Formula	Space group	Case	Theory	Result
W5Si6Pt	Immm	-	ML-r2SCAN meta-GGA	formation energy from the elements -0.21 eV per atom
La6Al3Zn4Tc3Ag6	R-3m	(01-15) surface	ML-r2SCAN meta-GGA	γ_surf 1.09 J/m²